Within ML-r²SCAN, Mg3Sb2S6 (#12) is found to have a bulk modulus B_0 of 53 GPa.